Estimated by a model fitted to DFT

ML-estimated r2SCAN+rVV10 run on P63/mmc WB2(0001) on R-3 CaSnF6(01-12) (remark: this method failed a lab check: work of separation) finished: work of separation = 2.12 J/m²
ML-estimated r2SCAN+rVV10 run on I41md NbP(001) on P4132 Mo3Al2C(100) finished: work of separation = 4.37 J/m²
ML-estimated r2SCAN+rVV10 run on orthorhombic CsPbBr3(010) deposited on OsP2(101) finished: work of separation = 0.65 J/m²
ML-estimated r2SCAN+rVV10 run on Ni2In3(0001) deposited on ZnGeN2(010) (remark: this method failed a lab check: work of separation) finished: work of separation = 1.83 J/m²
ML-estimated r2SCAN+rVV10 run on P42/mnm RuO2(101) on Fm-3m ZrN(100) finished: work of separation = 3.11 J/m²
ML-estimated r2SCAN+rVV10 run on NbGa3(112) deposited on MgB2(0001) finished: work of separation = 3.84 J/m²
ML-estimated r2SCAN+rVV10 run on Be(0001) deposited on ThRh3(111) finished: work of separation = 4.08 J/m²
ML-estimated r2SCAN+rVV10 run on F-43m YPtSb(100) on Cmce P(010) finished: work of separation = 1.02 J/m²